Approximate values from a learned model for real and hypothetical materials (not first-principles results)

1. glassy Si₀.₆₁Ta₀.₃₉O₂.₁₉₅: ML-r2SCAN+rVV10 (remark: a learned potential made the glass) formation energy per atom (E$_{form}$) -3.0 eV/atom
2. amorphous silicon strontium lanthanum oxynitride (Sr/(Si+Sr+La) = 0.24, La/(Si+Sr+La) = 0.11, N/(N+O) = 0.19): ML-r2SCAN+rVV10 (remark: a learned potential made the glass) formation energy per atom (E$_{form}$) -2.8 eV/atom